Rough figures, taken from calculations and perturbed at random.

The entry for Te incorporated on Ge or Si sites at the boundary between the Ge layer and the underlying Si(110) (areal density 1.59 × 10¹⁴ cm⁻²) records the approximate r²SCAN interface segregation energy E_seg with respect to bulk Si as -0.11 eV.
Density functional theory with approximate r²SCAN puts the unrelaxed interfacial separation energy per unit area for the crystalline Cu₃Ru–Al₂O₃ interface, with 4.5 interfacial O atoms per nm² (remark: a learned potential made the glass) at about 2.49 J/m².
For a system consisting of Si0.3125Ge0.6875/Si0.875Sn0.125 on Ge(001), the approximate HSE06 + spin-orbit coupling VBM of Si₀.₃₁₂₅Ge₀.₆₈₇₅ relative to Si₀.₈₇₅Sn₀.₁₂₅ is about 0.1 eV.
Note that the approximate HSE metastable charge-state transition level (+/2+) under the CBM for the Sb-As pair (Sb_Ge–As_Ge) in tetragonal GeO₂ is 0.0 eV.
The approximate r²SCAN functional places the energy at the Ge site in bulk Si₀.₅Ge₀.₅ relative to the main interface site for the Si₀.₅Ge₀.₅/Ge(001) heterojunction with an interfacial Ge or Si atom replaced by As (areal density 1.55 × 10¹⁴ cm⁻²) (remark: the alloy is an ordered stand-in) at about -0.08 eV.
System: the B-Al pair (B_Si–Al_Si) in c-Si (remark: Al_Si–B_Si(0) may not be converged); functional: approximate HSE; binding energy Eb for neutral pair from neutral constituents (energy cost of separating the pair): about 0.8 eV.
Entry for orthorhombic PtGe(011)/orthorhombic PdSi(011): approximate r2SCAN+rVV10 ideal work of separation = about 2.6 J/m².
With the approximate r²SCAN functional, the energy of the highest-lying transition state in which the impurity atom moves for Mo migration by the vacancy mechanism in Ru (P63/mmc, hcp, on Ru's site, paired with a vacancy of Ru) works out to 1.84 eV.
The approximate r²SCAN value of the charge-state transition level (4-/3-) referenced to the VBM for the Ge-C pair (Ge_Al–C_Al) in α-Al₂O₃ (remark: C_Al–Ge_Al(-3) has rearranged away from the named sites; the host may rearrange around C_Al–Ge_Al(-3); C_Al–Ge_Al(-4) can rearrange into a lower defect; C_Al–Ge_Al(-4) has rearranged away from the named sites; the host may rearrange around C_Al–Ge_Al(-4); C_Al–Ge_Al(-4) may not be converged) is 6.30 eV.
For the impurity transfer energy from bulk InP to bulk In₀.₅Al₀.₅As of Te_As or Te_P at the In₀.₅Al₀.₅As/InP(001) interface (areal density 1.43 × 10¹⁴ cm⁻²), approximate r²SCAN yields about 0.1 eV.
The approximate r²SCAN lowest total energy found for defects 3.92 Å apart minus that of the nearest pair in the +1 charge state for F on O's site next to S on O's site in β-Ga2O3 (C2/m) is about -0.03 eV.
As for Cu as an interstitial at the interface of In0.5Ga0.5As on InP(001) (1.43×10¹⁴ per cm²), the bulk-to-interface segregation energy ΔE_seg (In₀.₅Ga₀.₅As bulk reference) with approximate r²SCAN comes out at 0.0 eV.
[approximate HSE] The metastable charge-state transition level (-/0) under the CBM for the H-Ga pair (Hᵢ–Ga_Hf) in hafnium zirconium oxide (HfZrO₄) (Pc, no. 7, modeled as an ordered alloy) is about 0.54 eV.
For the metastable charge-state transition level (2-/-) referenced to the VBM of the H-In pair (Hᵢ–In_Hf) in baddeleyite-type HfO₂, approximate HSE yields about 3.20 eV.
With approximate HSE, the change in band lineup (In₀.₅Ga₀.₅P minus GaAs) for Bi in place of As or P at the interface of In0.5Ga0.5P on GaAs(001) (1.56×10¹⁴ per cm²) is 0.00 eV.
The table lists the approximate HSE06 + spin-orbit coupling CBM of ZnSe relative to Zn₀.₅Mg₀.₅S₀.₃₇₅Se₀.₆₂₅ for the Zn₀.₅Mg₀.₅S₀.₃₇₅Se₀.₆₂₅/ZnSe heterojunction, strained to ZnSe (110) as about -0.34 eV.
Approximate HSE06 + spin-orbit coupling | the In₀.₄₃₇₅Al₀.₁₈₇₅Ga₀.₃₇₅As/InP heterojunction, strained to InP (001) | VBM of In₀.₄₃₇₅Al₀.₁₈₇₅Ga₀.₃₇₅As relative to InP | about 0.41 eV
For the Schottky barrier Φn for a cubic YZn(100) contact on orthorhombic SrHfO₃(101) (remark: this method failed a lab check: a barrier's change between two metals on one substrate), the approximate r2SCAN+rVV10 with HSE06 band edges value is about 0.73 eV.
